Rough figures, taken from calculations and perturbed at random

1. monoclinic ZrO2 (P21/c), Sc on Zr's site next to Ti on Zr's site: approximate HSE06 association energy ((Sc$_{\mathrm{Zr}}$–Ti$_{\mathrm{Zr}}$)$^{0}$ from Sc$_{\mathrm{Zr}}^{0}$ + Ti$_{\mathrm{Zr}}^{0}$, positive if bound) 0.19 eV
2. cubic indium phosphide (F$\bar{4}$3m), Sn-vacancy pair (Sn$_{\mathrm{In}}$–Vac$_{\mathrm{P}}$): approximate HSE06 association energy ((Sn$_{\mathrm{In}}$–Vac$_{\mathrm{P}}$)$^{+2}$ from Sn$_{\mathrm{In}}^{+1}$ + Vac$_{\mathrm{P}}^{+1}$, positive if bound) 0.06 eV
3. HZO (Pc), Al-La pair (Al$_{\mathrm{Hf}}$–La$_{\mathrm{Zr}}$), compositionally ordered alloy: approximate HSE06 (remark: Al_Hf–La_Zr can rearrange into a lower defect) association energy ((Al$_{\mathrm{Hf}}$–La$_{\mathrm{Zr}}$)$^{-2}$ from Al$_{\mathrm{Hf}}^{-1}$ + La$_{\mathrm{Zr}}^{-1}$, positive if bound) 0.25 eV
4. MgO (Fm-3m), Na migration by the vacancy mechanism, rock-salt, on Mg's site, paired with a vacancy of Mg, charge -3: approximate r2SCAN (remark: The guest and the vacancy have formal charges of one sign, so they may repel, and be kept together only by the definition) E$_{mig}$ for 3D diffusion 1.85 eV
5. α-quartz silica (P3$_{2}$21), As-Ga pair (As$_{\mathrm{Si}}$–Ga$_{\mathrm{Si}}$): approximate HSE06 association energy (E$_{F}$ at the VBM, positive if bound) -0.15 eV
6. β-silicon nitride, B-P pair (B$_{\mathrm{Si}}$–P$_{\mathrm{Si}}$): approximate HSE06 (-2/0) thermodynamic transition level below the conduction band edge 1.46 eV
7. zinc-blende aluminum arsenide (F$\bar{4}$3m), C-vacancy pair (C$_{\mathrm{As}}$–Vac$_{\mathrm{Al}}$): approximate HSE06 (remark: C_As–v_Al can rearrange into a lower defect) (-2/-1) thermodynamic transition level below the conduction band edge 1.35 eV
8. 4H-SiC (P63mc), N on C's site next to a vacancy of Si: approximate HSE06 (remark: N_C–v_Si can rearrange into a lower defect; v_Si can rearrange into a lower defect) association energy (neutral defects, positive if bound) 3.71 eV